Learned estimates of DFT results (not simulated directly):

We ran ML-r²SCAN on Hf3TaB4 (space group No. 6) and found that its shear modulus μ is 187 GPa.
When ZrGeF6 (001) (space group No. 13) (from the bulk band edges) is calculated with ML-r2SCAN+rVV10, the ionization energy is 8.48 eV.
When ThNi2Ge2 (space group I4/mmm) is calculated with ML-r²SCAN (remark: without LO-TO splitting), the highest-frequency Γ mode without LO–TO splitting is 250 cm⁻¹.
When P63/mmc Zn(0001) on Pnna SnWO4(100) is calculated with ML-r2SCAN+rVV10 (remark: this method failed a lab check), the W_sep is 0.44 J/m2.
We ran ML-r²SCAN on Se at infinite dilution in copper (space group No. 225) and found that its enthalpy of dissolution of the solute from its elemental form is 0.71 eV.
We ran ML-r²SCAN on MgCoPdSi2 (space group No. 119) and found that its intraband plasma frequency is 4.24 eV.
We ran ML-G0W0 with spin-orbit coupling on Tl3Sb3P2O11 (space group No. 6) and found that its predicted band gap is 4.52 eV.
When Pr3CuO6 (space group No. 2) is calculated with ML-r2SCAN+U (remark: 4f levels left out), the predicted band gap is 1.05 eV.
When VOBr2 (2L) is calculated with ML-r2SCAN+rVV10 (remark: this method failed a lab check), the work of separation W_sep is 0.235 J/m2.
We ran ML-r2SCAN+rVV10 on amorphous Ta53Zr22Sn15Fe10 oxide (remark: a learned potential made the glass) and found that its modulus of elasticity is 105 GPa.
We ran ML-r²SCAN on ScIn2Ga3O9 (space group No. 185) (temperature: 300) and found that its direction-averaged phonon thermal conductivity of the isotopically pure crystal at 300 K from the Boltzmann transport equation with r2SCAN is 12.5 W/mK.
We ran ML-r2SCAN+rVV10 on the (2-1-13) surface of Pt3Sn3Ba4 (space group R-3) and found that its surface formation energy is 0.75 J/m2.
When MgCa2WN4 (space group No. 31) is calculated with ML-r²SCAN, the effective mass of holes is 2.87 m_e.
We ran ML-r2SCAN+rVV10 with HSE06 band edges on I-42m Zr3GeO8(001) on Pnma Ca2Ge(011) and found that its VBO (Zr3GeO8 relative to Ca2Ge) is -4.63 eV.
When the Sb(0001)–lithiophosphate-structured Li3PO4(110) interface is calculated with ML-r2SCAN+rVV10 with HSE06 band edges, the E_c − E_F at the interface is 5.33 eV.
When Zr2Pd in contact with Si(001), with segregated Ag is calculated with ML-r2SCAN with HSE06 band edges (remark: this method failed a lab check), the E_c − E_F at the interface is 0.31 eV.
We ran ML-HSE06+SOC on GaSb/GaAs0.5Sb0.5 on In0.75Al0.25As(001) (remark: this method failed a lab check) and found that its VBO (GaSb relative to GaAs0.5Sb0.5) is 0.31 eV.
When InP2O2N3 (001) (space group No. 14) (from the bulk band edges) is calculated with ML-r²SCAN, the ionization energy is 6.48 eV.
When the point defect N_O in Cd3BeO4 (space group No. 31) (growth conditions giving the lowest defect formation energy) is calculated with ML-r2SCAN with HSE06 band edges (remark: further charges may be stable), the energy of defect formation with the Fermi level at the gap centre is 3.32 eV.
When copper metagermanate (space group No. 155) is calculated with ML-r²SCAN, the electronic part of the relative permittivity at the r²SCAN level is 3.73.
When amorphous Ta2O5-SiO2-SrO (molar ratio 35.1:54.1:10.8) is calculated with ML-r2SCAN+rVV10 (remark: a learned potential made the glass), the energy of formation is -3.04 eV atom⁻¹.
We ran ML-RPBE on ZrTi3Bi2 (20-1) (space group No. 12) and found that its energy of hydrogen adsorption with the revised Perdew–Burke–Ernzerhof (RPBE) functional is -0.73 eV.
We ran ML-r2SCAN+rVV10 on amorphous ZnO-TeO2-SnO2-In2O3 (molar ratio 58.8:18.2:16:7) (remark: a learned potential made the glass) and found that its energy of formation is -1.63 eV atom⁻¹.
When Mg2Ni7Rh7 (space group No. 65) is calculated with ML-r²SCAN, the shear modulus μ is 93 GPa.
When Ba3Pd2Zn4 (space group C2/m) is calculated with ML-r²SCAN, the B_0 is 37.7 GPa.
When VGe2 in contact with GaAs(001) is calculated with ML-r2SCAN with HSE06 band edges (remark: this method failed a lab check), the E_c − E_F at the interface is 0.66 eV.
When amorphous SiO2-ZnO (molar ratio 59:41) is calculated with ML-r2SCAN+rVV10 (remark: a learned potential made the glass), the modulus of elasticity is 67 GPa.
When RbLiSc2O4 (space group P63/mmc) is calculated with ML-HSE, the predicted band gap is 5.31 eV.
We ran ML-HSE on Sc4Se3S3O24 (11-20) (space group No. 160) (from the bulk band edges) and found that its ionization energy is 9.95 eV.
We ran ML-r²SCAN on Y3F4Si4 (space group Immm) and found that its shear modulus μ is 48.4 GPa.
We ran ML-r²SCAN on Fe2NiZn (space group No. 123) and found that its predicted band gap is 0.00 eV.
When Ba2SrTi6O12N2 (space group P-3) is calculated with ML-r²SCAN, the effective mass of holes is 4.1 m_e.